These calculated values have been blurred a little, so none is exact

monoclinic hafnia, Zr_{Hf}-Nb_{Hf} complex by approximate HSE06 -> association energy for n-type limit, EF = Ec (positive means attraction) -0.34 eV
gallium(III) nitride (GaN), Mg_{Ga}-Li_{Ga} complex by approximate HSE06 -> association energy for n-type limit, EF = Ec (positive means attraction) -1.17 eV